These calculated values have been blurred a little, so none is exact

## baddeleyite-type HfO2, N-on-O substitution complexed with F at an interstitial site
approximate HSE06 results
remark: N_O–F_i can rearrange into a lower defect; F_i can rearrange into a lower defect
association energy (positive = bound) for E_F at midgap: -0.25 eV

## sapphire (Al2O3), Ge-on-Al substitution complexed with a La-on-Al substitution
approximate HSE06 results
association energy (positive = bound) for E_F at the VBM: -0.39 eV

## diamond cubic Si [Fd-3m], Sb on Si's site next to interstitial C
approximate HSE06 results
association energy (positive = bound) for (Sb_{Si}–C_{i}) (q = -1) from Sb_{Si} (q = +1) + C_{i} (q = -1) + e⁻: 0.65 eV

## monoclinic Ga2O3, Ca-on-Ga substitution complexed with a Cl-on-O substitution
approximate HSE06 results
association energy (positive = bound) for (Ca_{Ga}–Cl_{O}) (q = 0) from Ca_{Ga} (q = -1) + Cl_{O} (q = +1): 0.44 eV

## wurtzite GaN [#186], Mn-on-Ga substitution complexed with a Zn-on-Ga substitution
approximate HSE06 results
association energy (positive = bound) for neutral pair from neutral constituents: 1.04 eV